Properties predicted by machine learning for known or invented materials.

At the ML-r²SCAN+rVV10 level, P63/mcm Hf5Al3N(10-10) on Pm-3m LuYb(111) shows a contact potential Vc of 1.77 eV.
According to ML-r²SCAN+rVV10, cubic TaIr3 (110) on orthorhombic PdGe (111), lattice match 2 has a contact potential Vc of -0.01 eV.
According to ML-r²SCAN+rVV10, tetragonal MoO2 (101) on cubic Sr3SnO (110) has a contact potential Vc of 1.66 eV.
At the ML-r²SCAN+rVV10 level, orthorhombic V2B3 (010) on cubic ZrN (100) shows a contact potential Vc of 2.03 eV.
At the ML-r²SCAN+rVV10 level, hexagonal PtSn (10-11) on hexagonal Mg (0001) shows a contact potential Vc of 0.99 eV.
At the ML-r²SCAN+rVV10 level, CuAu-type NbIr (110) on face-centered cubic Pd (110), lattice match 4 shows a contact potential Vc of -0.38 eV.
According to ML-r²SCAN+rVV10, I4/mmm WSi2(001) on I4/mmm TiAl3(001) has a contact potential Vc of 0.34 eV.
At the ML-r²SCAN+rVV10 level, C49 ZrSi2 (001) on cubic CoSi (100), lattice match 2 shows a contact potential Vc of -0.12 eV.
At the ML-r²SCAN+rVV10 level, hexagonal Pt2B (0001) on trigonal TiTe2 (0001) shows a contact potential Vc of 0.40 eV.
According to ML-r²SCAN+rVV10, cubic NiMnSb (100) on hexagonal Ru (0001) has a contact potential Vc of -1.20 eV.
According to ML-r²SCAN+rVV10, rhombohedral Sb (0001) on tetragonal CoPt (100) has a contact potential Vc of -0.52 eV.
At the ML-r²SCAN+rVV10 level, tetragonal Ti2N (210) on orthorhombic Pd3B (001) shows a contact potential Vc of -1.00 eV.
At the ML-r²SCAN+rVV10 level, orthorhombic RuB2 (100) on bct In (110) shows a contact potential Vc of 1.08 eV.
At the ML-r²SCAN+rVV10 level, P63/mmc NiSb(10-10) on Pm-3m ScRh3(111) shows a contact potential Vc of 0.38 eV.
According to ML-r²SCAN+rVV10, cubic Mo3Ge (111) on hexagonal Tb (0001) has a contact potential Vc of 0.85 eV.
According to ML-r²SCAN+rVV10, bct In (110) on full-Heusler Co2FeAl (110) has a contact potential Vc of -0.76 eV.
At the ML-r²SCAN+rVV10 level, P63/mmc Zr(0001) on Pm-3m ThRh3(111) shows a contact potential Vc of 0.52 eV.
At the ML-r²SCAN+rVV10 level, α-Ti3SiC2 (0001) on CrB-type TaB (111) shows a contact potential Vc of 0.49 eV.
At the ML-r²SCAN+rVV10 level, cubic Laves phase YRh2 (111) on cubic TaN (100), lattice match 2 shows a contact potential Vc of 0.44 eV.
At the ML-r²SCAN+rVV10 level, orthorhombic YGe (001) on orthorhombic NiSi (001), lattice match 4 shows a contact potential Vc of -1.33 eV.
At the ML-r²SCAN+rVV10 level, Pm-3m CuAu3(110) on Pnnm PtGe2(010) shows a contact potential Vc of 0.16 eV.
At the ML-r²SCAN+rVV10 level, Pm-3n W(100) on Pm-3m TmAu(100) shows a contact potential Vc of 1.23 eV.
At the ML-r²SCAN+rVV10 level, hexagonal SrAg5 (10-10) on body-centered cubic Mo (100) shows a contact potential Vc of 0.07 eV.
At the ML-r²SCAN+rVV10 level, Fm-3m PtSn2(111) on Pnma Co2Si(101) shows a contact potential Vc of -0.66 eV.
According to ML-r²SCAN+rVV10, hexagonal LiPd (10-11) on monoclinic MoTe2 (001) has a contact potential Vc of -1.24 eV.
At the ML-r²SCAN+rVV10 level, orthorhombic Cu3Sn (001) on tetragonal FePd (001) shows a contact potential Vc of 0.13 eV.
According to ML-r²SCAN+rVV10, L12 Ni3Si (110) on cubic NbO (100) has a contact potential Vc of 1.14 eV.
According to ML-r²SCAN+rVV10, B1 ErAs (100) on rhombohedral Sb (0001) has a contact potential Vc of -0.15 eV.
According to ML-r²SCAN+rVV10, hexagonal Re (0001) on rutile-type IrO2 (110) has a contact potential Vc of -1.03 eV.
At the ML-r²SCAN+rVV10 level, monoclinic Pt5Se4 (001) on hexagonal Hf2S (0001) shows a contact potential Vc of 0.92 eV.
According to ML-r²SCAN+rVV10, tetragonal TiH2 (112) on body-centered cubic Ag (110) has a contact potential Vc of -0.91 eV.
According to ML-r²SCAN+rVV10, orthorhombic Nb2B3 (010) on tetragonal Y2BiO2 (101) has a contact potential Vc of 0.72 eV.